ML-HSE06 with spin–orbit coupling predicts that the In$_{0.8125}$Ga$_{0.1875}$As$_{0.625}$Sb$_{0.375}$/AlSb$_{0.4375}$As$_{0.5625}$ interface, strained to InP (110) (remark: this method failed a lab check) has a valence band discontinuity ΔE$_{v}$ (positive if higher in In$_{0.8125}$Ga$_{0.1875}$As$_{0.625}$Sb$_{0.375}$) of 0.70 eV. ML-HSE06 with spin–orbit coupling gives the Al$_{0.6875}$In$_{0.3125}$As/In$_{0.5625}$Al$_{0.4375}$As$_{0.6875}$P$_{0.3125}$ interface, strained to AlP (110) (remark: this method failed a lab check) a valence band discontinuity ΔE$_{v}$ (positive if higher in In$_{0.3125}$Al$_{0.6875}$As) of -0.02 eV. ML-HSE06 with spin–orbit coupling gives the Zn$_{0.75}$Mg$_{0.25}$O/zinc oxide interface, strained to Al$_{0.625}$Ga$_{0.375}$N (0001) (remark: this method failed a lab check) a valence band discontinuity ΔE$_{v}$ (positive if higher in Mg$_{0.25}$Zn$_{0.75}$O) of -0.22 eV. ML-HSE06 with spin–orbit coupling predicts that the Ga$_{0.5625}$In$_{0.4375}$As/In$_{0.25}$Al$_{0.3125}$Ga$_{0.4375}$As$_{0.375}$P$_{0.625}$ interface, strained to In$_{0.1875}$Al$_{0.8125}$P (001) (remark: this method failed a lab check) has a valence band discontinuity ΔE$_{v}$ (positive if higher in In$_{0.4375}$Ga$_{0.5625}$As) of 0.64 eV. ML-HSE06 with spin–orbit coupling predicts that the InSb$_{0.25}$P$_{0.75}$/In$_{0.5625}$Al$_{0.0625}$Ga$_{0.375}$As$_{0.5}$Sb$_{0.5}$ interface, strained to GaSb (110) (remark: this method failed a lab check) has a valence band discontinuity ΔE$_{v}$ (positive if higher in InP$_{0.75}$Sb$_{0.25}$) of -0.28 eV. ML-HSE06 with spin–orbit coupling gives the GaSb$_{0.5625}$As$_{0.4375}$/InP$_{0.0625}$As$_{0.9375}$ interface, strained to InSb (001) (remark: this method failed a lab check) a valence band discontinuity ΔE$_{v}$ (positive if higher in GaAs$_{0.4375}$Sb$_{0.5625}$) of 0.41 eV. ML-HSE06 with spin–orbit coupling predicts that Hg0.25Cd0.75S0.125Se0.875/ZnTe on InP(001) (remark: this method failed a lab check) has a valence band discontinuity ΔE$_{v}$ (positive if higher in Hg$_{0.25}$Cd$_{0.75}$S$_{0.125}$Se$_{0.875}$) of -0.73 eV. ML-HSE06 with spin–orbit coupling predicts that the In$_{0.25}$Ga$_{0.75}$As$_{0.4375}$P$_{0.5625}$/aluminum arsenide interface, strained to AlAs$_{0.5}$P$_{0.5}$ (001) (remark: this method failed a lab check) has a valence band discontinuity ΔE$_{v}$ (positive if higher in In$_{0.25}$Ga$_{0.75}$As$_{0.4375}$P$_{0.5625}$) of 0.34 eV. ML-HSE06 with spin–orbit coupling gives the Ga$_{0.5625}$Al$_{0.4375}$N/In$_{0.1875}$Al$_{0.375}$Ga$_{0.4375}$N interface, strained to Al$_{0.9375}$Ga$_{0.0625}$N (0001) (remark: this method failed a lab check) a valence band discontinuity ΔE$_{v}$ (positive if higher in Al$_{0.4375}$Ga$_{0.5625}$N) of -0.38 eV. ML-HSE06 with spin–orbit coupling predicts that the In$_{0.625}$Ga$_{0.375}$As$_{0.1875}$P$_{0.8125}$/In$_{0.375}$Al$_{0.5}$Ga$_{0.125}$As$_{0.9375}$P$_{0.0625}$ interface, strained to AlP$_{0.6875}$Sb$_{0.3125}$ (001) (remark: this method failed a lab check) has a valence band discontinuity ΔE$_{v}$ (positive if higher in In$_{0.625}$Ga$_{0.375}$As$_{0.1875}$P$_{0.8125}$) of -0.12 eV. ML-HSE06 with spin–orbit coupling predicts that InAs0.375P0.625/Al0.125Ga0.875Sb on GaSb(001) (remark: this method failed a lab check) has a valence band discontinuity ΔE$_{v}$ (positive if higher in InAs$_{0.375}$P$_{0.625}$) of -0.65 eV. ML-HSE06 with spin–orbit coupling gives In0.25Ga0.75As/Zn0.875Mg0.125S0.6875Te0.3125 on GaAs(110) (remark: this method failed a lab check) a valence band discontinuity ΔE$_{v}$ (positive if higher in In$_{0.25}$Ga$_{0.75}$As) of 0.81 eV. ML-HSE06 with spin–orbit coupling predicts that the GaP$_{0.75}$As$_{0.25}$/Al$_{0.9375}$In$_{0.0625}$P interface, strained to GaAs (110) (remark: this method failed a lab check) has a valence band discontinuity ΔE$_{v}$ (positive if higher in GaAs$_{0.25}$P$_{0.75}$) of 0.65 eV. ML-HSE06 with spin–orbit coupling gives the Ga$_{0.375}$Al$_{0.625}$As/Ge$_{0.75}$Si$_{0.25}$ interface, strained to GaAs (110) (remark: this method failed a lab check) a valence band discontinuity ΔE$_{v}$ (positive if higher in Al$_{0.625}$Ga$_{0.375}$As) of -0.81 eV. ML-HSE06 with spin–orbit coupling predicts that the InSb$_{0.4375}$P$_{0.5625}$/Al$_{0.75}$In$_{0.25}$P interface, strained to In$_{0.875}$Al$_{0.125}$As (001) (remark: this method failed a lab check) has a valence band discontinuity ΔE$_{v}$ (positive if higher in InP$_{0.5625}$Sb$_{0.4375}$) of 0.70 eV. ML-HSE06 with spin–orbit coupling predicts that the Cd$_{0.9375}$Hg$_{0.0625}$S/gallium antimonide interface, strained to InAs (110) (remark: this method failed a lab check) has a valence band discontinuity ΔE$_{v}$ (positive if higher in Hg$_{0.0625}$Cd$_{0.9375}$S) of -1.81 eV. ML-HSE06 with spin–orbit coupling gives the Cd$_{0.3125}$Hg$_{0.6875}$Te/Mg$_{0.3125}$Hg$_{0.6875}$Te interface, strained to Zn$_{0.4375}$Mg$_{0.5625}$Te (110) (remark: this method failed a lab check) a valence band discontinuity ΔE$_{v}$ (positive if higher in Hg$_{0.6875}$Cd$_{0.3125}$Te) of 0.19 eV. ML-HSE06 with spin–orbit coupling predicts that the Ge$_{0.4375}$Si$_{0.5625}$/Sn$_{0.0625}$Ge$_{0.9375}$ interface, strained to Si (001) (remark: this method failed a lab check) has a valence band discontinuity ΔE$_{v}$ (positive if higher in Si$_{0.5625}$Ge$_{0.4375}$) of -0.74 eV. ML-HSE06 with spin–orbit coupling gives the Al$_{0.375}$In$_{0.625}$As/GaSb$_{0.25}$As$_{0.75}$ interface, strained to GaAs (001) (remark: this method failed a lab check) a valence band discontinuity ΔE$_{v}$ (positive if higher in In$_{0.625}$Al$_{0.375}$As) of -0.36 eV. ML-HSE06 with spin–orbit coupling gives the In$_{0.0625}$Al$_{0.125}$Ga$_{0.8125}$As$_{0.3125}$P$_{0.6875}$/AlSb$_{0.25}$P$_{0.75}$ interface, strained to GaP (001) (remark: this method failed a lab check) a valence band discontinuity ΔE$_{v}$ (positive if higher in In$_{0.0625}$Al$_{0.125}$Ga$_{0.8125}$As$_{0.3125}$P$_{0.6875}$) of -0.19 eV. ML-HSE06 with spin–orbit coupling predicts that the Ga$_{0.375}$In$_{0.625}$As/GaSb$_{0.6875}$P$_{0.3125}$ interface, strained to GaAs (001) (remark: this method failed a lab check) has a valence band discontinuity ΔE$_{v}$ (positive if higher in In$_{0.625}$Ga$_{0.375}$As) of -0.50 eV. ML-HSE06 with spin–orbit coupling gives the In$_{0.4375}$Al$_{0.375}$Ga$_{0.1875}$As$_{0.875}$Sb$_{0.125}$/InSb$_{0.6875}$As$_{0.3125}$ interface, strained to InP (001) (remark: this method failed a lab check) a valence band discontinuity ΔE$_{v}$ (positive if higher in In$_{0.4375}$Al$_{0.375}$Ga$_{0.1875}$As$_{0.875}$Sb$_{0.125}$) of -0.93 eV. ML-HSE06 with spin–orbit coupling gives Si0.9375Sn0.0625/Si0.5Ge0.5 on Si0.65625Ge0.34375(110) (remark: this method failed a lab check) a valence band discontinuity ΔE$_{v}$ (positive if higher in Si$_{0.9375}$Sn$_{0.0625}$) of -0.24 eV. ML-HSE06 with spin–orbit coupling predicts that the Ga$_{0.875}$In$_{0.125}$Sb/In$_{0.4375}$Al$_{0.5625}$As$_{0.125}$Sb$_{0.875}$ interface, strained to Al$_{0.6875}$Ga$_{0.3125}$Sb (001) (remark: this method failed a lab check) has a valence band discontinuity ΔE$_{v}$ (positive if higher in In$_{0.125}$Ga$_{0.875}$Sb) of 0.25 eV. ML-HSE06 with spin–orbit coupling gives the In$_{0.75}$Ga$_{0.25}$As$_{0.8125}$Sb$_{0.1875}$/aluminum antimonide interface, strained to In$_{0.375}$Al$_{0.625}$Sb (110) (remark: this method failed a lab check) a valence band discontinuity ΔE$_{v}$ (positive if higher in In$_{0.75}$Ga$_{0.25}$As$_{0.8125}$Sb$_{0.1875}$) of 0.10 eV. ML-HSE06 with spin–orbit coupling gives CdS0.125Se0.875/In0.125Ga0.875Sb on InAs(001) (remark: this method failed a lab check) a valence band discontinuity ΔE$_{v}$ (positive if higher in CdS$_{0.125}$Se$_{0.875}$) of -1.53 eV. ML-HSE06 with spin–orbit coupling predicts that the In$_{0.75}$Ga$_{0.25}$As$_{0.875}$P$_{0.125}$/aluminum antimonide interface, strained to InP (001) (remark: this method failed a lab check) has a valence band discontinuity ΔE$_{v}$ (positive if higher in In$_{0.75}$Ga$_{0.25}$As$_{0.875}$P$_{0.125}$) of -0.46 eV. ML-HSE06 with spin–orbit coupling predicts that Al0.6875Ga0.3125As/In0.1875Ga0.8125As on GaAs(001) (remark: this method failed a lab check) has a valence band discontinuity ΔE$_{v}$ (positive if higher in Al$_{0.6875}$Ga$_{0.3125}$As) of -0.47 eV. ML-HSE06 with spin–orbit coupling gives Al0.75Ga0.25Sb/In0.1875Al0.8125As0.1875Sb0.8125 on GaSb(001) (remark: this method failed a lab check) a valence band discontinuity ΔE$_{v}$ (positive if higher in Al$_{0.75}$Ga$_{0.25}$Sb) of 0.11 eV. ML-HSE06 with spin–orbit coupling gives the InP$_{0.8125}$As$_{0.1875}$/In$_{0.75}$Ga$_{0.25}$P$_{0.375}$Sb$_{0.625}$ interface, strained to GaSb (110) (remark: this method failed a lab check) a valence band discontinuity ΔE$_{v}$ (positive if higher in InAs$_{0.1875}$P$_{0.8125}$) of -0.63 eV. ML-HSE06 with spin–orbit coupling gives the Al$_{0.3125}$Ga$_{0.6875}$As$_{0.875}$Sb$_{0.125}$/aluminum arsenide interface, strained to GaAs (001) (remark: this method failed a lab check) a valence band discontinuity ΔE$_{v}$ (positive if higher in Al$_{0.3125}$Ga$_{0.6875}$As$_{0.875}$Sb$_{0.125}$) of 0.66 eV. ML-HSE06 with spin–orbit coupling gives the In$_{0.6875}$Al$_{0.3125}$As$_{0.3125}$Sb$_{0.6875}$/gallium antimonide interface, strained to CdSe$_{0.75}$Te$_{0.25}$ (001) (remark: this method failed a lab check) a valence band discontinuity ΔE$_{v}$ (positive if higher in In$_{0.6875}$Al$_{0.3125}$As$_{0.3125}$Sb$_{0.6875}$) of -0.24 eV.